Estimated by a model fitted to DFT

crystal; functional; remark; work of separation [J/m²]
F-43m ThNiSn(110) on P2/c ScTaO4(010); surrogate r2SCAN+rVV10; -; 0.98
hexagonal NbAu2 (11-20) on top of tetragonal Ca4As2O (101); surrogate r2SCAN+rVV10; this method failed a lab check: work of separation; 1.78
hexagonal Hf5Al3N (10-11) on top of orthorhombic RbO (001); surrogate r2SCAN+rVV10; this method failed a lab check: work of separation; 0.3
monoclinic TaSe3 (10-2) on top of orthorhombic antiperovskite Sr3SiO (001); surrogate r2SCAN+rVV10; this method failed a lab check: work of separation; 1.43
cubic SrS (100) on top of rhombohedral CdCN2 (11-20); surrogate r2SCAN+rVV10; -; 0.64
Im-3m W(110) on Fm-3m PbSe(100); surrogate r2SCAN+rVV10; this method failed a lab check: work of separation; 2.46
tetragonal Nb5Te4 (100) on top of trigonal SrSb2O6 (10-11); surrogate r2SCAN+rVV10; this method failed a lab check: work of separation; 0.78
TiSi2 (021) (Cmcm) on top of rock-salt HoN (100); surrogate r2SCAN+rVV10; this method failed a lab check: work of separation; 1.76